Approximate values from a learned model for known or invented materials (not calculations)

Mg1 P6 Zr5 [C2/m]; ML-r²SCAN+rVV10; estimated band gap E$_g$: 0.0 eV
Br7 Cl1 Zr3 [P3m1]; ML-r²SCAN+U+rVV10; estimated band gap E$_g$: 1.0 eV
Hg0.375Cd0.5Mg0.125S0.1875Se0.25Te0.5625/Hg0.375Cd0.625Se on GaP0.25Sb0.75(001); ML-HSE06+SOC (remark: this method failed a lab check); valence band offset ΔE$_v$ (positive if lower in Hg$_{0.375}$Cd$_{0.625}$Se): 0.4 eV
Ni$_4$B$_3$ on top of ZnO (0001); ML-r²SCAN with HSE06 band edges (remark: this method failed a lab check); E$_c$ − E$_F$ at the interface: -0.3 eV
N3 S1 Zr4 [R$\bar{3}$m]; ML-r²SCAN; bulk modulus B$_0$: 215 GPa
Bi2 Sr1 [Cmcm]; ML-r²SCAN; electron-phonon resistivity at 300 K: 59 μΩ·cm
Ir5Sn4 [P21/c]; ML-HSE06; estimated band gap E$_g$: 0.0 eV
PbMoSbO4 [P42/m]; ML-r²SCAN+U (remark: without LO-TO splitting); maximum zone-center phonon frequency (no LO-TO splitting): 731 cm^-1
Mg1 N1 S2 Ta1 [P4mm]; ML-HSE06; estimated band gap E$_g$: 0.9 eV
Cs3 S1 [P6$_3$/mcm]; ML-r²SCAN+D3; formation energy from the elements: -0.8 eV/atom
Mn1 O2(101) slab [Pbca], from the bulk band edges; ML-r²SCAN; ionization energy: 7.2 eV
Cd11 Te16 Zn4 Zr1 [I$\bar{4}$2m]; ML-r²SCAN+rVV10; bulk modulus B$_0$: 43 GPa